Estimates, from a fitted model

For each compound: ML-estimated energy gap [eV]; ML-estimated volume per atom [Å³ per atom]; ML-estimated θ_D [K]
HgSiN2 | 2.58 12.47 400
As0.06P0.94 | 0.47 20.4 310
ZnSbS3 | 2.00 22.8 230
Pd0.9I0.1Se2 | 0.77 22.1 200
Cd3As0.91P1.09 | 0.24 23.8 210
GaSb0.96As0.04 | 0.66 28.3 270
P63mc GaN0.89As0.11 | 2.38 12.42 570
LaAgGeS4 | 2.85 23.0 250
Cu0.6033Ag0.0318Ga0.6Ge0.39S2 | 2.37 19.87 320
Ag3As0.93Sb0.07S4 | 1.69 22.4 190
NaAs3H2Se9 | 1.93 24.2 170
K4CuAu2Br12 | 1.36 32.2 120
KEuCr2O8 | 1.80 15.15 300
ordered Cd0.2Hg0.8S | 1.17 25.1 170
CaP2V2O11 | 2.43 11.90 570
Ge0.01Pb0.99S | 0.43 26.1 190